triclinic Mg2 Sr13 (P-1) | ML-r²SCAN | plasma frequency ω<sub>p</sub>: 2.00 eV
orthorhombic Ir1 La5 Sn2 (Pbam) | ML-r²SCAN | plasma frequency ω<sub>p</sub>: 1.79 eV